Estimates for ideal, clean interfaces

{"compound": "monoclinic Ta2Se3(10-1)/1:2 ordered perovskite Ba3MgNb2O9(11-20) junction", "method": "ML-r2SCAN+rVV10", "remark": "this method failed a lab check: work of separation", "ideal work of separation (W_sep) [J m⁻²]": 1.01}
{"compound": "tetragonal Pd4Se(001)/B2 YbIn(100) junction", "method": "ML-r2SCAN+rVV10", "ideal work of separation (W_sep) [J m⁻²]": 3.8}
{"compound": "Pm-3m KMgF3(110) on Cmc21 Sr2Nb2O7(010)", "method": "ML-r2SCAN+rVV10", "ideal work of separation (W_sep) [J m⁻²]": 0.83}
{"compound": "rhombohedral perovskite LaCuO3(11-20)/hexagonal Ti(10-11) junction", "method": "ML-r2SCAN+rVV10", "ideal work of separation (W_sep) [J m⁻²]": 8.02}
{"compound": "Os(0001) on TiAl-ended Ti3AlC(001) (antiperovskite structure)", "method": "ML-r2SCAN+rVV10", "remark": "this method has passed no lab check, and failed one on pairs that react", "separation work [J m⁻²]": 4.48}
{"compound": "monoclinic HfTe3(001)/rhombohedral Y2C(10-14) junction", "method": "ML-r2SCAN+rVV10", "ideal work of separation (W_sep) [J m⁻²]": 1.84}
{"compound": "I4/mmm Mn2Au(110) on I4/m Nb4N5(100)", "method": "ML-r2SCAN+rVV10", "ideal work of separation (W_sep) [J m⁻²]": 2.2}
{"compound": "Pm-3m Fe4N(100) on P41212 MgAs4(100)", "method": "ML-r2SCAN+rVV10", "remark": "this method failed a lab check: work of separation", "ideal work of separation (W_sep) [J m⁻²]": 2.57}
{"compound": "cubic FeCo(110)/post-perovskite CaPtO3(010) junction", "method": "ML-r2SCAN+rVV10", "remark": "this method failed a lab check: work of separation", "ideal work of separation (W_sep) [J m⁻²]": 2.88}
{"compound": "trigonal Ti3O(0001)/tetragonal NbAs(001) junction", "method": "ML-r2SCAN+rVV10", "ideal work of separation (W_sep) [J m⁻²]": 4.71}
{"compound": "hexagonal C(0001)/monoclinic As2Se3(010) junction", "method": "ML-r2SCAN+rVV10", "remark": "this method failed a lab check: work of separation", "ideal work of separation (W_sep) [J m⁻²]": 0.25}
{"compound": "I4/mmm WSi2(001) on Fd-3m MgCu2(100)", "method": "ML-r2SCAN+rVV10", "ideal work of separation (W_sep) [J m⁻²]": 2.97}